Estimates for ideal, clean interfaces

crystal & functional & remark & W$_{sep}$ [J/m2] \\
\hline
cubic NdTe(100)/rhombohedral Ni$_3$Se$_2$(01-12) stack & ML-predicted r²SCAN+rVV10 & - & 1.26 \\
Im-3m Na(110) on Pm-3m ScPd3(100) & ML-predicted r²SCAN+rVV10 & - & 1.72 \\
orthorhombic ZrSi(010)/cubic ZrCoBi(100) stack & ML-predicted r²SCAN+rVV10 & this method failed a lab check: work of separation & 2.69 \\
Pm-3m YB6(110) on Pm-3m Ti3InN(100) & ML-predicted r²SCAN+rVV10 & - & 3.89 \\
Li(110) on top of Si-terminated W5Si3-structured W$_5$Si$_3$(110) & ML-predicted r²SCAN+rVV10 & this method has passed no lab check, and failed one on pairs that react & 2.14 \\
CuZn(110) on top of Mo-terminated CuAl2-structured Mo$_2$B(001) & ML-predicted r²SCAN+rVV10 & this method has passed no lab check, and failed one on pairs that react & 3.71 \\
I4/mmm NbPd3(001) on Fm-3m PtSn2(111) & ML-predicted r²SCAN+rVV10 & - & 2.55 \\
Li(110) on top of cubic perovskite-structured KTaO$_3$(110) & ML-predicted r²SCAN+rVV10 & this method failed a lab check: a work of adhesion's change between two substrates & 1.44 \\
hexagonal Hf(10-11)/orthorhombic NiSi(111) stack & ML-predicted r²SCAN+rVV10 & - & 5.08 \\
P-3m1 SiTe2(0001) on P63/mmc Pt2Si3(0001) & ML-predicted r²SCAN+rVV10 & - & 1.97 \\
cubic Na(110)/TaN(10-10) (P-62m) stack & ML-predicted r²SCAN+rVV10 & - & 1.78 \\
Pm-3m PrMg(110) on Pnma LaScO3(001) & ML-predicted r²SCAN+rVV10 & this method failed a lab check: work of separation & 1.78 \\
hexagonal PbI$_2$(0001)/trigonal La$_2$O$_2$S(0001) stack & ML-predicted r²SCAN+rVV10 & - & 0.23 \\
hexagonal Ru(10-11)/monoclinic In$_2$Ge$_2$O$_7$(110) stack & ML-predicted r²SCAN+rVV10 & this method failed a lab check: work of separation & 2.02 \\
cubic ScS(100)/cubic ScF$_3$(100) stack & ML-predicted r²SCAN+rVV10 & this method failed a lab check: work of separation & 0.51 \\
cubic Mo$_3$Ga(110)/trigonal La$_2$O$_3$(0001) stack & ML-predicted r²SCAN+rVV10 & this method failed a lab check: work of separation & 1.95 \\
tetragonal FePd(001)/hexagonal Ti$_2$AlN(10-10) stack & ML-predicted r²SCAN+rVV10 & - & 3.67 \\
cubic VIr$_3$(100)/cubic FeNi$_3$(100) stack & ML-predicted r²SCAN+rVV10 & - & 5.72 \\
cubic LaPt$_2$(110)/cubic Ta(110) stack & ML-predicted r²SCAN+rVV10 & - & 3.86 \\
monoclinic TaSb$_2$(10-1)/orthorhombic Ba$_3$P$_4$(010) stack & ML-predicted r²SCAN+rVV10 & this method failed a lab check: work of separation & 0.88 \\
orthorhombic YGe(010)/orthorhombic Y$_3$Ge$_5$(001) stack & ML-predicted r²SCAN+rVV10 & - & 2.17 \\
monoclinic Ni$_3$Sn$_4$(100)/cubic Co$_2$FeAl(111) stack & ML-predicted r²SCAN+rVV10 & - & 3.63 \\
monoclinic PbTi$_3$O$_7$(100)/cubic CdSe(110) stack & ML-predicted r²SCAN+rVV10 & - & 0.41 \\
I-42d MgGeAs2(110) on I4/mmm Ba2ZnN2(001) & ML-predicted r²SCAN+rVV10 & - & 0.74 \\
hexagonal Er(0001)/orthorhombic AlGaN$_2$(010) [wurtzite (10-10)] stack & ML-predicted r²SCAN+rVV10 & this method failed a lab check: work of separation & 3.33 \\
Pm-3n Nb3Sn(110) on I4/mmm La2BiO2(101) & ML-predicted r²SCAN+rVV10 & - & 2.42 \\
Fm-3m Ag(111) on Fm-3m LiF(100) & ML-predicted r²SCAN+rVV10 & this method failed a lab check: work of separation & 0.33 \\
cubic ThRh$_3$(110)/tetragonal Nb$_3$B$_2$(111) stack & ML-predicted r²SCAN+rVV10 & - & 5.2 \\
W(110) on MoB(112) (α-MoB structure) & ML-predicted r²SCAN+rVV10 & this method has passed no lab check, and failed one on pairs that react & 5.16 \\
hexagonal NbGe$_2$(10-10)/cubic HfRu(110) stack & ML-predicted r²SCAN+rVV10 & - & 3.38 \\
Ti(0001) on top of C40-structured VSi$_2$(11−21) & ML-predicted r²SCAN+rVV10 & this method has passed no lab check, and failed one on pairs that react & 4.54 \\
cubic LuPd(110)/hexagonal Ti(10-11) stack & ML-predicted r²SCAN+rVV10 & - & 3.04 \\